Estimated by a model fitted to DFT

When P42/mnm RuO2(110) on P6/mmm NbAu2(10-10) is calculated with ML-estimated r²SCAN+rVV10, the work of separation (WoS) is 4.25 J/m^2.

We ran ML-estimated r²SCAN+rVV10 on the cubic NaBr(100)/tetragonal Ag₂BaGeS₄(110) interface and found that its work of separation (WoS) is 0.37 J/m^2.

We ran ML-estimated r²SCAN+rVV10 on Pm-3m MgAg(110) on P63/mmc Co(10-10) and found that its work of separation (WoS) is 2.66 J/m^2.

We ran ML-estimated r²SCAN+rVV10 on a Ta(110) coating on MoN(10−11) (remark: this method has passed no lab check, and failed one on pairs that react) and found that its interfacial cleavage energy is 4.62 J/m^2.

When the tetragonal HfH₂(112)/cubic CoSi₂(111) interface is calculated with ML-estimated r²SCAN+rVV10, the work of separation (WoS) is 2.85 J/m^2.

When Pm-3m PrCd(110) on I4/mmm TiH2(101) is calculated with ML-estimated r²SCAN+rVV10, the work of separation (WoS) is 1.66 J/m^2.

When the AlB2-type YSi₂(11-20)/orthorhombic Bi₂O₂S(021) interface is calculated with ML-estimated r²SCAN+rVV10 (remark: this method failed a lab check: work of separation), the work of separation (WoS) is 1.02 J/m^2.

We ran ML-estimated r²SCAN+rVV10 on the WC-type MoP(10-11)/Mn5Si3-type Y₅Si₃(10-10) interface and found that its work of separation (WoS) is 3.48 J/m^2.

When Pm-3m HoRh(110) on Pm-3m TlCl(110) is calculated with ML-estimated r²SCAN+rVV10 (remark: this method failed a lab check: work of separation), the work of separation (WoS) is 1.17 J/m^2.

When Pm-3m LaSn3(110) on Pm-3m ScAl3(100) is calculated with ML-estimated r²SCAN+rVV10, the work of separation (WoS) is 1.55 J/m^2.

When the orthorhombic ZnSb(001)/orthorhombic K₂S₃(110) interface is calculated with ML-estimated r²SCAN+rVV10, the work of separation (WoS) is 0.44 J/m^2.

We ran ML-estimated r²SCAN+rVV10 on an Au(001) coating on WO₂(100) (remark: this method has passed no lab check, and failed one on pairs that react) and found that its interfacial cleavage energy is 1.46 J/m^2.

We ran ML-estimated r²SCAN+rVV10 on the cubic ZrMo₂(111)/fcc Cu(111) interface and found that its work of separation (WoS) is 3.99 J/m^2.

We ran ML-estimated r²SCAN+rVV10 on the rock-salt LaBi(100)/cubic Sr₃SnO(100) interface and found that its work of separation (WoS) is 0.99 J/m^2.

We ran ML-estimated r²SCAN+rVV10 on R-3c Al2O3(0001) on P63/mmc SrCuAs(0001) and found that its work of separation (WoS) is 1.38 J/m^2.

We ran ML-estimated r²SCAN+rVV10 on the cubic RbGeI₃(100)/hexagonal YCuO₂(11-20) interface and found that its work of separation (WoS) is 0.68 J/m^2.

When an Al(111) coating on MoN(10−10) is calculated with ML-estimated r²SCAN+rVV10 (remark: this method has passed no lab check, and failed one on pairs that react), the interfacial cleavage energy is 2.22 J/m^2.

When the rhombohedral Sb(0001)/trigonal BaMg₂P₂(0001) interface is calculated with ML-estimated r²SCAN+rVV10 (remark: this method failed a lab check: work of separation), the work of separation (WoS) is 0.62 J/m^2.

We ran ML-estimated r²SCAN+rVV10 on the Heusler Co₂MnGe(100)/hexagonal PtSb(10-10) interface and found that its work of separation (WoS) is 2.7 J/m^2.

When the wurtz-stannite AgCd₂GaS₄(010)/trigonal CaMg₂As₂(10-11) interface is calculated with ML-estimated r²SCAN+rVV10, the work of separation (WoS) is 0.67 J/m^2.

When the tetragonal Nb₃Si₂(100)/monoclinic TaSe₃(10-2) interface is calculated with ML-estimated r²SCAN+rVV10, the work of separation (WoS) is 2.62 J/m^2.

When the tetragonal Mn₂Au(110)/tetragonal MgF₂(101) interface is calculated with ML-estimated r²SCAN+rVV10 (remark: this method failed a lab check: work of separation), the work of separation (WoS) is 0.53 J/m^2.

We ran ML-estimated r²SCAN+rVV10 on Pm-3m LaPd3(100) on Fm-3m LiBr(100) (remark: this method failed a lab check: work of separation) and found that its work of separation (WoS) is 0.58 J/m^2.

We ran ML-estimated r²SCAN+rVV10 on the fcc Al(100)/γ′-Cu₃Al(001) interface and found that its work of separation (WoS) is 2.65 J/m^2.

When P4mm PbTiO3(210) on Pnnm RuSb2(110) is calculated with ML-estimated r²SCAN+rVV10, the work of separation (WoS) is 0.88 J/m^2.

We ran ML-estimated r²SCAN+rVV10 on P6/mmm AlB2(10-11) on P63/mmc Ti2GaN(0001) and found that its work of separation (WoS) is 4.72 J/m^2.

We ran ML-estimated r²SCAN+rVV10 on the tetragonal CuAu(101)/cubic YPd₃(100) interface and found that its work of separation (WoS) is 2.89 J/m^2.

We ran ML-estimated r²SCAN+rVV10 on the rhombohedral LiPb(11-20)/orthorhombic FeSe₂(101) interface (remark: this method failed a lab check: work of separation) and found that its work of separation (WoS) is 0.82 J/m^2.

When P4/nmm SrHBr(001) on P42/mnm ZnSb2O6(100) is calculated with ML-estimated r²SCAN+rVV10, the work of separation (WoS) is 0.34 J/m^2.

We ran ML-estimated r²SCAN+rVV10 on a Ga(010) coating on LaGaO₃(100) (remark: this method failed a lab check: a work of adhesion's change between two substrates) and found that its interfacial cleavage energy is 1.24 J/m^2.

We ran ML-estimated r²SCAN+rVV10 on the cubic CoSi(111)/hexagonal HfB₂(0001) interface and found that its work of separation (WoS) is 5.37 J/m^2.

We ran ML-estimated r²SCAN+rVV10 on the hexagonal Ti(0001)/orthorhombic MoP₂(010) interface and found that its work of separation (WoS) is 4.61 J/m^2.